Estimates for ideal, clean interfaces

| Formula | Theory | Remark | Work of separation W_sep [J/m²] |
|---|---|---|---|
| hexagonal Ru7B3(10-10) grown on tetragonal Li2CN2(101) | surrogate r²SCAN+rVV10 | this method failed a lab check: work of separation | 1.2 |
| Fm-3m TbAs(100) on Fd-3m ScNi2(111) | surrogate r²SCAN+rVV10 | - | 2.36 |
| trigonal CaMg2Bi2(10-11) grown on trigonal SrMg2Sb2(10-11) | surrogate r²SCAN+rVV10 | - | 1.01 |
| cubic VN(100) grown on trigonal Ge2As2Te5(0001) | surrogate r²SCAN+rVV10 | this method failed a lab check: work of separation | 0.72 |
| monoclinic TiS3(001) grown on monoclinic LaNbO4(110) | surrogate r²SCAN+rVV10 | - | 0.46 |
| ε-GaSe(0001) grown on cubic ZnS(111)B | surrogate r²SCAN+rVV10 | - | 0.3 |
| I-4 ZnIn2Se4(001) on P212121 BaSiO3(001) | surrogate r²SCAN+rVV10 | - | 0.75 |
| rutile IrO2(101) grown on orthorhombic BaPdS2(010) | surrogate r²SCAN+rVV10 | this method failed a lab check: work of separation | 1.02 |
| hexagonal Ti3Se4(10-10) grown on tetragonal TiAl3(101) | surrogate r²SCAN+rVV10 | - | 1.81 |
| P63/mmc Hf(10-10) on C2/c LiTa3O8(110) | surrogate r²SCAN+rVV10 | this method failed a lab check: work of separation | 2.73 |
| P63/mmc Hf(10-10) on Pnma NiSi(111) | surrogate r²SCAN+rVV10 | - | 4.27 |
| C15 YRh2(110) grown on tetragonal CrO2(101) | surrogate r²SCAN+rVV10 | - | 3.43 |